# Values estimated by a neural network

- Na₂Te(111) on NaScO₂(101̄4): ML-r2SCAN+rVV10 (remark: this method failed a lab check) work of separation 0.42 J/m²
- NiAu2GeO4 (P2/m): ML-HSE06 electronic permittivity 6.81
- Ti₂GaN(0001)/hexagonal MoTe₂(0001): ML-r2SCAN+rVV10 with HSE06 band edges (remark: this method failed a lab check) electron barrier 0.39 eV
- AlSb/In0.6875Al0.3125Sb on In0.6875Al0.3125Sb(001): ML-HSE06 with spin–orbit coupling (remark: this method failed a lab check) hole barrier from the first layer into the second -0.15 eV
- Ba₃SiF (C2/m, monoclinic): ML-HSE06 estimated band gap 0.00 eV
- Hf₂ScN₃ (Immm, orthorhombic): ML-r²SCAN shear modulus 186 GPa
- Ru₂P (Pmmn, orthorhombic): ML-r²SCAN resistivity at 300 K 43.2 μΩ cm
- KCs₂Sb (P6₃/mmc, hexagonal), (101̄0) surface plane: ML-r2SCAN+rVV10 ionization potential 1.88 eV
- In₅Au₃Y₂ (Cmc2₁, orthorhombic): ML-PBEsol shear modulus 32.4 GPa
- La3ScSe6 (Pc): ML-r2SCAN+rVV10 hole mass 0.71 m_e
- Au₂Ga₃Zn₃Sr₄ (P1̄, triclinic): ML-r²SCAN plasma frequency 3.17 eV
- MgDy₄S₇ (Cm, monoclinic), point defect Dy_S: ML-HSE06 (remark: further charges may be stable; 4f levels left out) transition level above valence band (+1/0) 1.80 eV
- SrPt2B (P6222): ML-r²SCAN mean linear thermal expansion at 300 K 10.0 ppm/K
- Bi₂Se₃O₁₀(100) on TaN(101̄0) [P6̄m2]: ML-r2SCAN+rVV10 (remark: this method failed a lab check) work of separation 0.63 J/m²
- MgZnO₂ (I4̄2d, tetragonal): ML-HSEsol (remark: without LO-TO splitting) top optical phonon 573 cm⁻¹
- AlCdAsTe (R3m, rhombohedral), point defect Te_As: ML-r2SCAN+rVV10 with HSE06 band edges (remark: further charges may be stable) transition level above valence band (+1/0) 1.46 eV